Throughout this document, values are a machine-learned model's estimates of what the named functional would produce, not calculations or measurements. Some random noise has been added.

The estimated HSE06 result for the sequential binding energy (energy with which the preformed neutral cluster holds one further neutral interstitial) of one Ta atom in an interstitial position trapped by a single B4V defect in Si is 4.20 eV.
At the estimated HSE06 level, the interstitial-to-cluster binding energy for interstitial Li added to a vacancy with four B on neighbouring lattice sites in diamond-cubic germanium (#227) (remark: all defects neutral) is 1.47 eV.
For the Va$_{\mathrm{Ge}}$-Be$_{\mathrm{Ge}}$ complex in α-germanium, the binding energy for neutral defects (positive means attraction) at the estimated HSE06 level of theory is 0.6 eV.
Going by estimated HSE06, the total neutral-cluster binding energy for the vacancy-centred P3V cluster in diamond-cubic Ge (Fd-3m) should be 4.3 eV.
The value we adopt for the estimated HSE06 interstitial binding energy (relative to the existing neutral cluster and a distant neutral interstitial, positive if bound) of the defect in elemental silicon made by adding S at an interstitial site to a dopant-vacancy complex of composition Be4V is about 6.0 eV.
Our estimated HSE06 estimate of the trapping energy (energy released when the neutral cluster binds one more neutral interstitial) for germanium containing a single F interstitial attached to the Sn2V complex is 1.4 eV.
Within the estimated HSE06 approximation, the neutral-interstitial binding energy for one Au atom in an interstitial position trapped by a cluster of four P substituted next to a vacancy in germanium takes the value 4.00 eV.
Note that the estimated HSE06 vacancy-dopant cluster binding energy (amount by which the neutral cluster lies below all its isolated neutral parts) for a vacancy decorated with three Bi and one Sn on adjacent substitutional sites in germanium is 5.29 eV.
The interstitial-to-cluster binding energy obtained with estimated HSE06 for an interstitial Al atom added to a complex of one vacancy and two N on adjoining lattice sites in diamond-cubic Ge (remark: all defects neutral) is 5.2 eV.
This section concerns the Br_Ge–Mg_Ge pair in diamond-cubic Ge (Fd-3m), whose pair binding energy (neutral defects, > 0 is attractive) in estimated HSE06 is about 2.5 eV.
The predicted binding energy (isolated defects minus complex) for neutral pair from neutral constituents for Co at an interstitial site adjacent to Zr at an interstitial site (Co$_\text{i}$–Zr$_\text{i}$) in germanium (Ge), using estimated HSE06, is 1.20 eV.
